Estimated by a model fitted to DFT

[ML-estimated HSE06] fluorite CaF2, nearest-neighbor pair of Ta at a Ca site and Sr in place of one Ca atom: binding energy (positive if they attract) (Sr_Ca(0) + Ta_Ca(+1) → Sr_Ca–Ta_Ca(+1)) = 0.16 eV
[ML-estimated HSE06] alpha-quartz SiO2 (P3221), Li on Si's site next to N on O's site: binding energy (Fermi level at the valence band's top) = 4.34 eV
[ML-predicted HSE06] crystalline InGaZnO4, with Ga and Zn ordered in rows, vacancy of Zn next to interstitial Na: binding energy (positive if they attract) (v_Zn(0) + Na_i(+1) → v_Zn–Na_i(+1)) = 1.06 eV
[ML-HSE06] 4H-SiC, pair made of a vanadium atom occupying a C lattice site and the H interstitial: association energy (energy cost of separating the pair) for vanadium_C^{×} + H_i′ → (vanadium_C–H_i)′ = 0.95 eV
[ML-estimated HSE06] orthorhombic Si2N2O, complex of carbon in place of one oxygen atom and scandium replacing a silicon atom: binding energy (positive if they attract) (C_O(0) + Sc_Si(0) → C_O–Sc_Si(0)) = 1.22 eV
[ML-HSE06] cubic BN, single C atom replacing N in the first coordination shell of the Li_i defect: binding energy for E_F pinned at mid-gap = 1.26 eV
[ML-HSE06] β-Ga2O3, Si on Ga's site next to interstitial N: binding energy of the pair in charge state +3 = -0.81 eV
[ML-predicted HSE06] bixbyite In2O3 (Ia-3), substitutional N on the O sublattice next to Y in place of one In atom: pair binding energy for a Fermi level at the host's own trapped hole's level = -0.27 eV
[ML-predicted HSE06] monoclinic ZrO2 (P21/c), nearest-neighbor pair of Mg in place of one Zr atom and Ba in place of one Zr atom: binding energy in the neutral charge state = 1.62 eV
[ML-estimated HSE06] Hf0.5Zr0.5O2 in hafnia's polar orthorhombic form, with Hf and Zr in alternate (001) planes, Y at a site normally held by Hf next to a single Na atom replacing Zr: binding energy (positive if they attract) (between neutral defects) = 0.83 eV
[estimated HSE06] wurtzite GaN, Si_N-V_N pair: binding energy (positive if they attract) (between neutral defects) = 2.62 eV
[ML-predicted HSE06] rhombohedral LaAlO3, strontium at a lanthanum site beside tin substituting for lanthanum: binding energy (positive if they attract) (between neutral defects) = 4.07 eV
[estimated HSE06] monoclinic HfO2, lithium at a hafnium site beside barium at a hafnium site: equilibrium binding energy at the conduction band's bottom = -0.52 eV
[ML-HSE06] zinc-blende GaAs, Cl at an interstitial site and the Co_i defect on neighbouring sites: neutral binding energy = 1.32 eV
[surrogate HSE06] HfSiO4 (I41/amd), interstitial Mn atom paired with the Ga-on-O substitution at nearest-neighbour distance: binding energy of the complex formed via Ga_O(+1) + Mn_i(+2) → Ga_O–Mn_i(+3) = 0.81 eV
[ML-estimated HSE06] sapphire (Al2O3), complex of an Y_Al substitution and an Al atom at an interstitial site: binding energy of the pair in charge state +1 = 0.69 eV
[ML-predicted HSE06] wurtzite AlN (P63mc), La on Al's site next to interstitial Fe: pair binding energy at total charge +1 = 0.3 eV
[surrogate HSE06] zinc-blende CdTe, substitutional Br on the Te site immediately neighbouring Na at a site normally held by Cd: binding energy for all-neutral constituents = 2.25 eV
[surrogate HSE06] β-Si3N4, Y atom occupying a Si site beside a Mn atom occupying a Si site: binding energy (attraction positive) for Mn_Si(+1) + Y_Si(0) → Mn_Si–Y_Si(+1) = 0.54 eV
[surrogate HSE06] carbon (C) (#227), defect pair of substitutional Sc and interstitial vanadium: pairing energy (Fermi level in the middle of the gap, positive means attraction) = 3.05 eV
[surrogate HSE06] wurtzite ZnO, one K atom in an interstitial position next to interstitial H: binding energy (positive if they attract) (H_i(+1) + K_i(+1) → H_i–K_i(+2)) = -0.33 eV
[estimated HSE06] 2H-MoS2, nearest-neighbor pair of tantalum substituting for molybdenum and calcium in place of one molybdenum atom: binding energy when E_F lies at the conduction band's bottom = -0.96 eV
[ML-predicted HSE06] cubic InP (F-43m), nearest-neighbor pair of lithium replacing an indium atom and boron on the indium site: stabilization energy of the pair in B_In(0) + Li_In(0) → B_In–Li_In(0) = 0.23 eV
[surrogate HSE06] 2H-WS2 (P63/mmc), nearest-neighbor pair of O replacing a S atom and Ba replacing a W atom: binding energy (Fermi level at the conduction band's bottom) = 1.05 eV